According to ML-r²SCAN, a CoRe gate on ZrO$_2$ (remark: a learned potential made the glass; this method failed a lab check) has an effective work function of 4.38 eV. At the ML-r²SCAN level, a crystalline PtY gate on Al$_2$O$_3$ (remark: a learned potential made the glass; this method failed a lab check) shows an effective work function of 3.51 eV. At the ML-r²SCAN level, a La$_3$Mg gate on Al$_2$O$_3$, interfacial oxygen 4.5 nm⁻² (remark: a learned potential made the glass; this method failed a lab check) shows an effective work function of 3.21 eV. At the ML-r²SCAN level, a crystalline Lu gate on ZrO$_2$ (remark: a learned potential made the glass; this method failed a lab check) shows an effective work function of 3.53 eV. At the ML-r²SCAN level, crystalline ZrN on amorphous SiO2 (remark: a learned potential made the glass; this method failed a lab check) shows an effective work function of 3.12 eV. According to ML-r²SCAN, a Be$_3$Mo gate on ZrO$_2$, interfacial oxygen 4.5 nm⁻² (remark: a learned potential made the glass; this method failed a lab check) has an effective work function of 3.82 eV. According to ML-r²SCAN, a Pb$_3$Os gate on HfSiO$_4$ (remark: a learned potential made the glass; this method failed a lab check) has an effective work function of 4.26 eV. According to ML-r²SCAN, a Fe$_3$Tc gate on HfO$_2$ (remark: a learned potential made the glass; this method failed a lab check) has an effective work function of 4.19 eV. According to ML-r²SCAN, largely disordered HfPb on amorphous Al2O3 (remark: a learned potential made the glass; this method failed a lab check) has an effective work function of 3.76 eV. According to ML-r²SCAN, a Fe$_3$Zr gate on ZrO$_2$, interfacial oxygen 7 nm⁻² (remark: a learned potential made the glass; this method failed a lab check) has an effective work function of 3.99 eV. At the ML-r²SCAN level, crystalline PtC on amorphous HfO2 (remark: a learned potential made the glass; this method failed a lab check) shows an effective work function of 4.67 eV. At the ML-r²SCAN level, a crystalline IrW gate on HfO$_2$ (remark: a learned potential made the glass; this method failed a lab check) shows an effective work function of 4.45 eV. According to ML-r²SCAN, a crystalline PbWN$_2$ gate on ZrO$_2$, interfacial oxygen 2 nm⁻² (remark: a learned potential made the glass; this method failed a lab check) has an effective work function of 4.28 eV. At the ML-r²SCAN level, a NiPd gate on ZrO$_2$ (remark: a learned potential made the glass; this method failed a lab check) shows an effective work function of 4.65 eV. At the ML-r²SCAN level, crystalline HfNbN2 on amorphous HfSiO4 with 4.5 O/nm² between them (remark: a learned potential made the glass; this method failed a lab check) shows an effective work function of 4.73 eV. According to ML-r²SCAN, a Ga$_3$Mg gate on ZrO$_2$ (remark: a learned potential made the glass; this method failed a lab check) has an effective work function of 3.67 eV. According to ML-r²SCAN, Sn3Ni on amorphous Al2O3 (remark: a learned potential made the glass; this method failed a lab check) has an effective work function of 4.33 eV. According to ML-r²SCAN, Al3Mg on amorphous HfSiO4 (remark: a learned potential made the glass; this method failed a lab check) has an effective work function of 3.74 eV. At the ML-r²SCAN level, a Hf$_3$I gate on Al$_2$O$_3$ (remark: a learned potential made the glass; this method failed a lab check) shows an effective work function of 3.68 eV. According to ML-r²SCAN, a Fe$_3$Sn gate on ZrO$_2$ (remark: a learned potential made the glass; this method failed a lab check) has an effective work function of 4.41 eV. According to ML-r²SCAN, a Nb$_3$Cu gate on Al$_2$O$_3$ (remark: a learned potential made the glass; this method failed a lab check) has an effective work function of 3.92 eV. At the ML-r²SCAN level, a Cd$_3$Be gate on Al$_2$O$_3$ (remark: a learned potential made the glass; this method failed a lab check) shows an effective work function of 3.75 eV. According to ML-r²SCAN, a crystalline Nb$_3$Ta gate on HfO$_2$, interfacial oxygen 7 nm⁻² (remark: a learned potential made the glass; this method failed a lab check) has an effective work function of 4.02 eV. At the ML-r²SCAN level, an Ir$_3$Tc gate on HfO$_2$, interfacial oxygen 7 nm⁻² (remark: a learned potential made the glass; this method failed a lab check) shows an effective work function of 5.67 eV. According to ML-r²SCAN, a Sc$_3$Zr gate on HfO$_2$ (remark: a learned potential made the glass; this method failed a lab check) has an effective work function of 3.37 eV. At the ML-r²SCAN level, a crystalline V$_3$NbN$_4$ gate on HfO$_2$ (remark: a learned potential made the glass; this method failed a lab check) shows an effective work function of 3.88 eV. According to ML-r²SCAN, a Ni$_3$Bi gate on HfO$_2$ (remark: a learned potential made the glass; this method failed a lab check) has an effective work function of 4.20 eV. At the ML-r²SCAN level, a crystalline Zr$_3$WN$_4$ gate on HfO$_2$ (remark: a learned potential made the glass; this method failed a lab check) shows an effective work function of 3.95 eV. According to ML-r²SCAN, a NiPt gate on ZrO$_2$, interfacial oxygen 4.5 nm⁻² (remark: a learned potential made the glass; this method failed a lab check) has an effective work function of 5.47 eV. At the ML-r²SCAN level, a crystalline Nb$_3$Ru gate on ZrO$_2$ (remark: a learned potential made the glass; this method failed a lab check) shows an effective work function of 3.80 eV. At the ML-r²SCAN level, a V$_3$Mo gate on ZrO$_2$, interfacial oxygen 7 nm⁻² (remark: a learned potential made the glass; this method failed a lab check) shows an effective work function of 4.12 eV. At the ML-r²SCAN level, a Hf$_3$Al gate on ZrO$_2$ (remark: a learned potential made the glass; this method failed a lab check) shows an effective work function of 3.71 eV.